Estimates for ideal, clean interfaces

At the estimated r²SCAN+rVV10 level, a Pd(001)/LaGaO3(100) stack (remark: this method failed a lab check: a work of adhesion's change between two substrates) shows a work of separation of 1.56 J/m².

At the estimated r²SCAN+rVV10 level, a film of orthorhombic InS(010) on rhombohedral InGaZnO4(11-20) shows a work of separation of 1.57 J/m².

At the estimated r²SCAN+rVV10 level, a film of monoclinic Ni3Sn4(20-1) on scheelite HfGeO4(112) (remark: this method failed a lab check: work of separation) shows a work of separation of 1.06 J/m².

According to estimated r²SCAN+rVV10, a film of tetragonal TaAs(001) on cubic ScSe(100) has a work of separation of 2.02 J/m².

At the estimated r²SCAN+rVV10 level, a film of orthorhombic LaInO3(110) on orthorhombic LaBO3(011) shows a work of separation of 1.45 J/m².

At the estimated r²SCAN+rVV10 level, a film of tetragonal Zr3GeO8(101) on cubic ScPdSb(110) shows a work of separation of 1.89 J/m².

According to estimated r²SCAN+rVV10, Cc Cu2GeSe3(010) on F-43m GaAs(110) has a work of separation of 1.42 J/m².

According to estimated r²SCAN+rVV10, a film of hexagonal Zr(10-11) on cubic ZnAl2O4(110) (remark: this method failed a lab check: work of separation) has a work of separation of 2.59 J/m².

According to estimated r²SCAN+rVV10, an In(101)/Co-terminated CoSi(111) stack (remark: this method has passed no lab check, and failed one on pairs that react) has a work of separation of 2 J/m².

According to estimated r²SCAN+rVV10, P63/mmc Mo2GaC(0001) on R-3m B6P(0001) (remark: this method failed a lab check: work of separation) has a work of separation of 4.91 J/m².

According to estimated r²SCAN+rVV10, a film of tetragonal K2HgO2(001) on B1 NaH(100) has a work of separation of 0.23 J/m².

At the estimated r²SCAN+rVV10 level, I222 Ag2BaSnS4(010) on P63/mmc MnTe(0001) shows a work of separation of 1.06 J/m².

According to estimated r²SCAN+rVV10, Pd(111) on SnO2-ended BaSnO3(001) (cubic perovskite structure) (remark: this method failed a lab check: a work of adhesion's change between two substrates) has a work of separation of 1.87 J/m².

At the estimated r²SCAN+rVV10 level, a film of SiO2(100) (P41212) on orthorhombic Si2CN4(100) shows a work of separation of 2.34 J/m².

According to estimated r²SCAN+rVV10, a film of C11b TaNi2(112) on CaCu5-type YCo5(11-21) has a work of separation of 5.17 J/m².

According to estimated r²SCAN+rVV10, a film of cubic Nb3Ge(100) on trigonal SrSb2O6(10-12) (remark: this method failed a lab check: work of separation) has a work of separation of 3.58 J/m².

At the estimated r²SCAN+rVV10 level, a film of C15 PrPt2(100) on cubic CaS(100) (remark: this method failed a lab check: work of separation) shows a work of separation of 1.22 J/m².

According to estimated r²SCAN+rVV10, a film of hexagonal Ti(10-11) on tetragonal NbAs(103) has a work of separation of 3.99 J/m².

At the estimated r²SCAN+rVV10 level, a film of hexagonal Hf2S(0001) on tetragonal Ba2Nb5O9(001) shows a work of separation of 2.83 J/m².

At the estimated r²SCAN+rVV10 level, a film of MAX-phase Zr2InN(0001) on tetragonal BaTiO3(100) (remark: this method failed a lab check: work of separation) shows a work of separation of 3.34 J/m².

According to estimated r²SCAN+rVV10, a film of cubic Rb2O(110) on scheelite-type CaZnF4(101) has a work of separation of 1.24 J/m².

At the estimated r²SCAN+rVV10 level, P4/mmm NbRu(111) on P-31c Ti3O(0001) shows a work of separation of 5.07 J/m².

According to estimated r²SCAN+rVV10, P4/mmm TaRu(110) on P63/m Nb3S4(11-20) has a work of separation of 2.41 J/m².

At the estimated r²SCAN+rVV10 level, a film of hexagonal Hf3Al3C5(0001) on tetragonal YPO4(110) (remark: this method failed a lab check: work of separation) shows a work of separation of 1.74 J/m².